Surrogate-model predictions

monoclinic HfO2, Ca_Hf-Co_i complex by ML-HSE06 => binding energy (positive if they attract) (Fermi level at mid-gap) 1.37 eV
4H-SiC in P63mc, Mn interstitial beside P substituting for Si by ML-HSE06 => charge-neutral pair binding energy 0.74 eV
α-Al2O3, complex of an extra, interstitial C atom and an extra, interstitial Cu atom by ML-estimated HSE06 => binding energy, neutral complex from neutral partners 4.11 eV